Estimated by a model fitted to DFT

When the nearest-neighbour pair of one Ga atom in place of a host Ca atom and Be substituting for Ca in CaF2 in Fm-3m is calculated with surrogate HSE06 (remark: shallow levels aren't counted), the transition level above valence band (-1/-2) is 8.8 eV.
We ran ML-predicted HSE06 on Al on Si's site next to Au on Si's site in Si-I (remark: shallow levels aren't counted) and found that its (-1/-2) level measured from the valence band maximum is 1.09 eV.
We ran ML-estimated HSE06 on interstitial Cr and a single Cd atom replacing Sn side by side in rutile SnO2 (remark: shallow levels aren't counted) and found that its E(+2/+1) − E_VBM is 0.34 eV.
When N substituting for O paired with a Be_i interstitial in polar orthorhombic HfO2 in Pca21 is calculated with ML-predicted HSE06 (remark: shallow levels aren't counted), the +1/-1 charge-state transition energy above the VBM is 4.74 eV.
We ran ML-HSE06 on a single Na interstitial with P at a site normally held by Ge as its nearest neighbour in germanium (remark: shallow levels aren't counted) and found that its +2/0 thermodynamic level (from VBM) is 0.52 eV.
When Ge on Zr's site next to interstitial Mn in HfZrO4 in Pc (an ordered alloy) is calculated with surrogate HSE06 (remark: shallow levels aren't counted), the -2/-3 level relative to the VBM is 4.95 eV.
When F on As's site next to a vacancy of As in zinc-blende GaAs is calculated with estimated HSE06 (remark: shallow levels aren't counted), the thermodynamic +1/0 level above the valence band is 0.88 eV.
When a Cr_i interstitial beside a F atom occupying an O site in wurtzite BeO in P63mc is calculated with estimated HSE06 (remark: shallow levels aren't counted), the ε(-3/-4) − E_V is 9.56 eV.
When the V_Al-Mn_i complex in wurtzite AlN in P63mc is calculated with estimated HSE06 (remark: shallow levels aren't counted), the thermodynamic charge transition level (0/-1) from the valence band is 3.01 eV.
When the nearest-neighbour configuration of the C monovacancy and Ru on the Si sublattice in 4H-SiC in P63mc is calculated with estimated HSE06 (remark: shallow levels aren't counted), the +2/+1 level relative to the VBM is 0.64 eV.
When a complex of Mg substituting for Sr and Si at a site normally held by O at nearest-neighbour separation in antiferrodistortive SrTiO3 is calculated with estimated HSE06 (remark: shallow levels aren't counted), the +2/0 level, VBM-referenced is 2.46 eV.
When Li on Al's site next to P on O's site in α-Al2O3 in R-3c is calculated with ML-predicted HSE06 (remark: shallow levels aren't counted), the +5/+4 thermodynamic level (from VBM) is 0.81 eV.
We ran ML-HSE06 on molybdenum in place of one tungsten atom beside a Ga_S substitution in bulk 2H-WS2 (remark: shallow levels aren't counted) and found that its position of the -1/-2 level above the VBM is 1.26 eV.
We ran surrogate HSE06 on the 1NN complex of substitutional C on the Zn site with an interstitial Li atom in wurtzite ZnO (remark: shallow levels aren't counted) and found that its (+3/+1) level measured from the valence band maximum is 1.7 eV.
We ran ML-HSE06 on a complex of an extra, interstitial nitrogen atom and interstitial oxygen in β-Ga2O3 (remark: shallow levels aren't counted) and found that its ε(-1/-3) above the valence band maximum is 3.72 eV.
We ran ML-HSE06 on one Sn atom in place of a host B atom with F substituting for N as its nearest neighbour in BN in F-43m (remark: shallow levels aren't counted) and found that its energy of the +2/+1 transition above the valence band top is 1.91 eV.
When a complex of a Te_O substitution and an extra, interstitial Cr atom in InGaZnO4 in P2/m (an ordered alloy) is calculated with ML-predicted HSE06 (remark: shallow levels aren't counted), the transition level above valence band (+5/+3) is 0.45 eV.
We ran ML-HSE06 on the Y monovacancy in the first coordination shell of substitutional Sr on the Y site in C-type Y2O3 (remark: shallow levels aren't counted) and found that its ε(-1/-4) above the valence band maximum is 2.15 eV.
We ran ML-HSE06 on Zn on Si's site next to Zr on Hf's site in hafnon, HfSiO4 (remark: shallow levels aren't counted) and found that its thermodynamic +1/0 level above the valence band is 0.51 eV.
When the Ca_In-Ti_In pair in bixbyite In2O3 in Ia-3 is calculated with estimated HSE06 (remark: shallow levels aren't counted), the (+1/0) level measured from the valence band maximum is 0.37 eV.
When substitutional zinc on the zirconium sublattice paired with an extra, interstitial carbon atom in monoclinic ZrO2 is calculated with estimated HSE06 (remark: shallow levels aren't counted), the 0/-1 level, VBM-referenced is 3.36 eV.
We ran estimated HSE06 on Lu on Si's site next to Mg on Si's site in α-quartz SiO2 (remark: shallow levels aren't counted) and found that its (-1/-2) level measured from the valence band maximum is 4.38 eV.
When a nearest-neighbor pair of an extra, interstitial nickel atom and aluminum at a germanium site in rutile GeO2 is calculated with ML-HSE06 (remark: shallow levels aren't counted), the location of ε(0/-1) above the valence band edge is 3.5 eV.
We ran ML-predicted HSE06 on Ru on Ge's site next to Sn on Ge's site in SiGe, ordered as zinc blende (the real alloy is random) (remark: shallow levels aren't counted) and found that its ε(+2/+1) above the valence band maximum is 0.39 eV.